# A fitted model's guesses for real and hypothetical materials

- Fm-3m CaTe(100) on P-3m1 SrMg2Bi2(0001): ML-r2SCAN+rVV10 with HSE06 band edges valence offset (film less substrate) -1.5 eV
- monoclinic Lu₃Co₂O₇ (Cm): ML-r2SCAN+U mean electron effective mass 5 electron masses
- tetragonal Mn₅NiRh₄ (P4/mmm): ML-DFT (r2SCAN) shear modulus 89 GPa
- monoclinic Tb₂HoAl₃H₁₈ (P2₁/m): ML-evGW0 (remark: 4f levels left out) predicted band gap 4.5 eV